Q: What does ML-r²SCAN give for Mg12As6W2O33 in P21?
A: The me* is 1.79 mₑ.

Task: estimate the ML-r²SCAN+rVV10 result for Hg7H9N in Fdd2.
Answer: me* 0.32 mₑ

Q: What does ML-r²SCAN+rVV10 give for Bi2SeS2 in P21/m?
A: The me* is 0.33 mₑ.

Q: What does ML-r²SCAN+U give for La4Zn3O9 in Pnma?
A: The me* is 0.58 mₑ.

Q: What does ML-r²SCAN give for LaSSe in Pnma?
A: The me* is 0.38 mₑ.

Task: estimate the ML-r²SCAN+rVV10 result for Ce3Tl3SiGe5S18 in P-1.
Answer: me* 24.2 mₑ

Task: estimate the ML-r²SCAN+rVV10 result for BaCu2HfSe4 in I222.
Answer: me* 0.84 mₑ

Task: estimate the ML-r²SCAN+U result for YMnGaO5 in P21/m.
Answer: me* 2.9 mₑ

Q: What does ML-r²SCAN+U give for Pb5Cr3F19 in P-1?
A: The me* is 10.6 mₑ.

Q: What does ML-r²SCAN+U+rVV10 give for RbMnInCl4 in P21/m?
A: The me* is 1.23 mₑ.

Task: estimate the ML-r²SCAN+rVV10 result for Rb2CsInI4 in P2/m.
Answer: me* 0.59 mₑ

Q: What does ML-r²SCAN+rVV10 give for K3TlSe3 in C2/m?
A: The me* is 0.38 mₑ.